A fitted model's guesses for real and hypothetical materials:

Q: What does ML-r2SCAN give for CoMo3Ti4 (Pmmm, No. 47)?
A: The plasma frequency is 5.21 eV.

Q: What does ML-r2SCAN give for TiGe (P63/mmc)?
A: The formation energy is -0.57 eV per atom.